Properties predicted by machine learning for real and hypothetical materials (not first-principles results)

[ML-r2SCAN with HSE06 band edges] Hf2Cu on Ge(001) (remark: this method failed a lab check): p-type SBH = 0.24 eV
[ML-r2SCAN+rVV10 with HSE06 band edges] α2-Ti₃Al(10-10) on rhombohedral Ba₂NF(0001) (remark: this method failed a lab check): p-type SBH = 1.07 eV
[ML-DFT-r2SCAN] Y₂V₄Si₅ [Ibam]: v_t = 4.58 km/s
[ML-r2SCAN+rVV10] Ta₆Mn₆Si₄Sn₄As₉ [C2/m]: formation enthalpy with spin-orbit coupling = -0.32 eV atom⁻¹
[ML-DFT-r2SCAN] In₂Cu₄Bi₅Pt₆Pb₃ [P2₁]: smallest intraband plasma frequency = 2.67 eV
[ML-DFT-r2SCAN] Sc₃NSe₂ [C2/m]: (ρλ)_max (worst transport axis) = 41.0 ×10⁻¹⁶ Ω m²
[ML-DFT-r2SCAN] Nd₃P₄Ge₄ [Immm]: L* value = 74.3
[ML-r2SCAN+rVV10] Pt₃Ge₂Te [Pnma]: interband part of Im ε(ω) at a photon energy of 1 eV = 34.4
[ML-DFT-r2SCAN] Al3VO7 [R3]: estimated change in band gap per unit volumetric strain = -0.89 eV
[ML-DFT-r2SCAN] Mg14ZrGa [Amm2]: minimum Drude plasma frequency over polarization directions = 3.45 eV
[ML-DFT-r2SCAN] Gd₂Mo₄O₁₅ [P2₁/c]: elastic stiffness C11 = 87 GPa
[ML-r2SCAN+U] CsBa₂UO₅ [Immm]: ΔE to next VB (same spin) = 1.174 eV